MgSc2Te4 (R-3m), neutral Te vacancy, Te-rich; ML-r2SCAN; defect formation enthalpy ΔH<sub>f</sub> 3.24 eV
tetragonal Ca2ZrIrO6 (I4/m, No. 87), neutral Ca vacancy, Ca-rich; ML-r2SCAN; defect formation enthalpy ΔH<sub>f</sub> 6.18 eV
CsTeSe3 (P21/c), neutral Se vacancy, Se-rich; ML-r2SCAN; defect formation enthalpy ΔH<sub>f</sub> 0.50 eV
Pd<sub>3</sub>Ga<sub>7</sub> (No. 229), neutral palladium vacancy (VPd), under palladium-rich conditions; ML-r2SCAN; defect formation enthalpy ΔH<sub>f</sub> 2.07 eV
BiSc(AlO3)2 (R-3), neutral O vacancy, O-rich; ML-r2SCAN; defect formation enthalpy ΔH<sub>f</sub> 5.44 eV
ScTaGe (No. 129), neutral tantalum vacancy (VTa), under tantalum-rich conditions; ML-r2SCAN; defect formation enthalpy ΔH<sub>f</sub> 2.35 eV
Ra<sub>3</sub>Al<sub>4</sub>O<sub>9</sub> (No. 2), neutral radium vacancy (VRa), under radium-rich conditions; ML-r2SCAN; defect formation enthalpy ΔH<sub>f</sub> 9.15 eV
Co<sub>2</sub>O<sub>3</sub> (No. 130), neutral oxygen vacancy (VO), under oxygen-rich conditions; ML-r2SCAN; defect formation enthalpy ΔH<sub>f</sub> 2.91 eV
PbBiVO<sub>5</sub> (No. 12), neutral bismuth vacancy (Vac<sub>Bi</sub>), under bismuth-rich conditions; ML-r2SCAN; defect formation enthalpy ΔH<sub>f</sub> 5.82 eV
Sr<sub>5</sub>Ni<sub>3</sub>Ta<sub>4</sub>O<sub>18</sub> (No. 143), neutral oxygen vacancy (VO), under oxygen-rich conditions; ML-r2SCAN+U; defect formation enthalpy ΔH<sub>f</sub> 5.88 eV
Zn<sub>3</sub>Ge<sub>2</sub> (No. 63), neutral germanium vacancy (VGe), under germanium-rich conditions; ML-r2SCAN; defect formation enthalpy ΔH<sub>f</sub> 0.46 eV
La<sub>3</sub>Co<sub>2</sub>As<sub>3</sub>O<sub>14</sub> (No. 166), neutral arsenic vacancy (VAs), under arsenic-rich conditions; ML-r2SCAN+U; defect formation enthalpy ΔH<sub>f</sub> 7.44 eV
Sr5Ge2Ti3O15 (Pmm2), neutral O vacancy, O-rich; ML-r2SCAN+U; defect formation enthalpy ΔH<sub>f</sub> 3.69 eV
scheelite-type NaDyW2O8 (I-4), neutral V_O defect, O-rich; ML-r2SCAN; defect formation enthalpy ΔH<sub>f</sub> 5.56 eV
NbPt<sub>9</sub>Cu<sub>2</sub> (No. 123), neutral platinum vacancy (VPt), under platinum-rich conditions; ML-r2SCAN; defect formation enthalpy ΔH<sub>f</sub> 1.18 eV
Sr3BN3 (P4/mmm), neutral N vacancy, N-rich; ML-r2SCAN; defect formation enthalpy ΔH<sub>f</sub> 2.51 eV
HfTaN<sub>2</sub> (No. 166), neutral hafnium vacancy (VHf), under hafnium-rich conditions; ML-r2SCAN; defect formation enthalpy ΔH<sub>f</sub> 0.96 eV
CoIn<sub>2</sub>O<sub>4</sub> (No. 227), neutral oxygen vacancy (VO), under oxygen-rich conditions; ML-r2SCAN; defect formation enthalpy ΔH<sub>f</sub> 4.32 eV
LiN<sub>2</sub> (No. 194), neutral nitrogen vacancy (VN), under nitrogen-rich conditions; ML-r2SCAN; defect formation enthalpy ΔH<sub>f</sub> 0.95 eV
Fe<sub>2</sub>Re<sub>3</sub>Tc<sub>3</sub>As<sub>12</sub> (No. 2), neutral arsenic vacancy (VAs), under arsenic-rich conditions; ML-r2SCAN; defect formation enthalpy ΔH<sub>f</sub> 2.39 eV
GaZr<sub>4</sub>N<sub>5</sub> (No. 12), neutral nitrogen vacancy (VN), under nitrogen-rich conditions; ML-r2SCAN; defect formation enthalpy ΔH<sub>f</sub> 2.74 eV
NaScSn<sub>2</sub> (No. 19), neutral scandium vacancy (VSc), under scandium-rich conditions; ML-r2SCAN+rVV10; defect formation enthalpy ΔH<sub>f</sub> 2.44 eV
CaMg<sub>4</sub>O<sub>5</sub> (No. 119), neutral oxygen vacancy (VO), under oxygen-rich conditions; ML-r2SCAN; defect formation enthalpy ΔH<sub>f</sub> 6.74 eV
PoNb<sub>2</sub>Pt<sub>2</sub> (No. 12), neutral platinum vacancy (VPt), under platinum-rich conditions; ML-r2SCAN; defect formation enthalpy ΔH<sub>f</sub> 2.42 eV
Gd<sub>2</sub>O<sub>2</sub>S (No. 58), neutral sulfur vacancy (VS), under sulfur-rich conditions; ML-r2SCAN; defect formation enthalpy ΔH<sub>f</sub> 5.15 eV
Co<sub>4</sub>BN<sub>5</sub> (No. 82), neutral nitrogen vacancy (VN), under nitrogen-rich conditions; ML-r2SCAN; defect formation enthalpy ΔH<sub>f</sub> 0.53 eV
Sr4CaMg2O6S2 (P-4m2), neutral Sr vacancy, Sr-rich; ML-r2SCAN; defect formation enthalpy ΔH<sub>f</sub> 7.32 eV
Pa<sub>2</sub>Sn<sub>4</sub>O<sub>9</sub> (No. 1), neutral oxygen vacancy (VO), under oxygen-rich conditions; ML-r2SCAN; defect formation enthalpy ΔH<sub>f</sub> 4.58 eV
La<sub>6</sub>Y<sub>3</sub>Mg<sub>10</sub>Ga<sub>18</sub> (No. 25), neutral gallium vacancy (VGa), under gallium-rich conditions; ML-r2SCAN; defect formation enthalpy ΔH<sub>f</sub> 0.98 eV
Na<sub>3</sub>TaTe<sub>4</sub> (No. 31), neutral sodium vacancy (VNa), under sodium-rich conditions; ML-r2SCAN+rVV10; defect formation enthalpy ΔH<sub>f</sub> 2.53 eV
Ba<sub>4</sub>Ca<sub>4</sub>AcYRh<sub>8</sub>O<sub>24</sub> (No. 1), neutral oxygen vacancy (VO), under oxygen-rich conditions; ML-r2SCAN; defect formation enthalpy ΔH<sub>f</sub> 2.81 eV
LiInH4 (Pnma), neutral In vacancy, In-rich; ML-r2SCAN; defect formation enthalpy ΔH<sub>f</sub> 1.07 eV